Ce4PuS10 (space group I4/m, No. 87) / ML-r²SCAN / electronic permittivity by r2SCAN: 11.6
SrMo2S4 (space group P21/m) / ML-HSE06, on the structure from r2SCAN+rVV10 / electronic permittivity in HSE06: 9.0
ZnSnAsP (space group I212121, No. 24) / ML-r2SCANh / electronic permittivity: 10.9
Ba3YAl9O18 (space group Pc, No. 7) / ML-HSE / electronic permittivity: 2.80